neodymium monotelluride (100) on hexagonal cadmium selenide (10-10), fit 3 by ML-r2SCAN+rVV10 with HSE06 band edges (remark: this method failed a lab check; 4f levels left out) => electron barrier -0.30 eV
niobium arsenide (101) on Mg4Ta2O9(0001) by ML-r2SCAN+rVV10 with HSE06 band edges (remark: this method failed a lab check) => electron barrier 2.31 eV
Pm-3m LaSn3(100) on F-43m GaSb(110) by ML-r2SCAN+rVV10 with HSE06 band edges (remark: this method failed a lab check) => electron barrier 0.56 eV
erbium(10-11) on bismuth telluride (0001) by ML-r2SCAN+rVV10 with HSE06 band edges (remark: this method failed a lab check; 4f levels left out) => electron barrier -0.52 eV
Fm-3m LaSe(100) on P42/mnm NiF2(100) by ML-r2SCAN+rVV10 with HSE06 band edges (remark: this method failed a lab check) => electron barrier 2.03 eV
TaMoN(001) on CZTS(100) by ML-r2SCAN+rVV10 with HSE06 band edges (remark: this method failed a lab check) => electron barrier 0.74 eV
lanthanum antimonide (100) on 4H silicon carbide (10-10), fit 3 by ML-r2SCAN+rVV10 with HSE06 band edges (remark: this method failed a lab check) => electron barrier 1.69 eV
Nb4AlC3(0001) on Cd2GeAs4(001) by ML-r2SCAN+rVV10 with HSE06 band edges (remark: this method failed a lab check) => electron barrier 0.63 eV
magnesium(0001) on yttrium phosphate (110) by ML-r2SCAN+rVV10 with HSE06 band edges (remark: this method failed a lab check) => electron barrier 2.17 eV
fcc cobalt(110) on germanium(100) by ML-r2SCAN+rVV10 with HSE06 band edges (remark: this method failed a lab check) => electron barrier 0.62 eV
palladium(110) on yttrium fluorosulfide (10-10) by ML-r2SCAN+rVV10 with HSE06 band edges (remark: this method failed a lab check) => electron barrier 1.31 eV
antimony(0001) on magnesium sulfide (100) by ML-r2SCAN+rVV10 with HSE06 band edges (remark: this method failed a lab check) => electron barrier 2.24 eV